Within ML-RPBE, a (10-11)-oriented surface of Mg9Sn5 in P63/m, no. 176 is found to have a N adsorption energy (RPBE) of -0.22 eV.

Within ML-RPBE, the (10-10) surface of Ho3Mn3Ga2Si in P-62m is found to have an O adsorption energy (RPBE) of -2.68 eV.

Within an ML model of the study of adsorption in HSE06+D4 (starting from r2SCAN's structures), a (001)-oriented surface of YbMo2Al4 in I4/mmm, no. 139 is found to have a COOH adsorption energy (HSE06+D4) of -2.27 eV.

A (10-17)-oriented surface of Sc4SiC2Sb in P-6m2, no. 187 was studied in ML-RPBE, where its H adsorption energy (RPBE) equals -0.64 eV.

A (0001)-oriented surface of YMn4Se8 in P63/mmc, no. 194 was studied in an ML model of the study of adsorption in HSE06 (starting from r2SCAN's structures), where its HSE06-calculated sulfur adsorption energy ΔE_S equals -0.11 eV.

Within ML-BEEF-vdW, on RPBE's structures, a (001)-oriented surface of LaAg2N2 in P4/nmm, no. 129 is found to have an E_ads of OOH (BEEF-vdW) of 3.45 eV.

Within an ML model of the study of adsorption in HSE06 (starting from r2SCAN+rVV10's structures), a (210)-oriented surface of NiPtCd2 in Pmn21, no. 31 is found to have a HSE06-calculated hydrogen adsorption energy ΔE_H of -0.60 eV.

The (0001) surface of Cu3PtO6 in R3 was studied in ML-RPBE, where its H adsorption energy (RPBE) equals -1.44 eV.

The (11-24) surface of NiGe in P6/mmm was studied in ML-RPBE, where its O adsorption energy (RPBE) equals 0.53 eV.

Within ML-RPBE, a (100)-oriented surface of AcP in Fm-3m, no. 225 is found to have a N adsorption energy (RPBE) of 0.85 eV.

Within an ML model of the study of adsorption in HSE06+D4 (starting from r2SCAN's structures), a (301)-oriented surface of NbV2Ge6 in C222, no. 21 is found to have a N adsorption energy (HSE06+D4) of -0.77 eV.

The (001) surface of CoNiP2 in P21/m was studied in an ML model of the study of adsorption in HSE06+D4 (starting from r2SCAN's structures), where its CH3 adsorption energy (HSE06+D4) equals 0.17 eV.

A (001)-oriented surface of ScIn2Co6Re3 in Cmcm, no. 63 was studied in ML-RPBE, where its H adsorption energy (RPBE) equals -0.50 eV.

A (101)-oriented surface of SrMo5Ge in P4/mmm, no. 123 was studied in an ML model of the study of adsorption in HSE06 (starting from r2SCAN's structures), where its HSE06-calculated oxygen adsorption energy ΔE_O equals -2.01 eV.

Within ML-BEEF-vdW, on RPBE's structures, a (130)-oriented surface of Nd2SiS in Cmcm, no. 63 is found to have an energy of adsorption Ead of hydrogen at the BEEF-vdW level of -0.24 eV.

Within ML-RPBE, the (0001) surface of YNb3MoS8 in P63/mmc is found to have an O adsorption energy (RPBE) of 0.14 eV.

Within ML-DFT (r2SCAN), a (11-20)-oriented surface of SrMg4Cu in P-62m, no. 189 is found to have a r²SCAN ΔE_ads(S) of -2.88 eV.

Within ML-DFT (r2SCAN), a (001)-oriented surface of Ni9PtAl5Te2 in I4mm, no. 107 is found to have a r²SCAN ΔE_ads(H) of -0.04 eV.

Within ML-RPBE, a (001)-oriented surface of K3NaZnP14 in P1, no. 1 is found to have a N adsorption energy (RPBE) of 1.21 eV.

Within ML-RPBE, a (11-20)-oriented surface of Sc3Al13Pd2Ru7 in R3m, no. 160 is found to have a C adsorption energy (RPBE) of 2.04 eV.

A (101)-oriented surface of zinkosite (ZnSO4) was studied in an ML model of the study of adsorption in HSE06 (starting from r2SCAN's structures), where its HSE06-calculated oxygen adsorption energy ΔE_O equals 3.88 eV.

Within an ML model of the study of adsorption in HSE06 (starting from r2SCAN's structures), a (10-11)-oriented surface of CsAl2In7Si2Ge2 in R3, no. 146 is found to have a HSE06-calculated nitrogen adsorption energy ΔE_N of 0.09 eV.

The (100) surface of Sc3Mg in Pm-3m was studied in an ML model of the study of adsorption in HSE06 (starting from r2SCAN's structures), where its HSE06-calculated hydrogen adsorption energy ΔE_H equals -1.08 eV.

Within ML-DFT (r2SCAN), a (102)-oriented surface of BaZn4O5 in I-4, no. 82 is found to have a CO adsorption energy using the regularized-restored SCAN (r²SCAN) functional of -0.79 eV.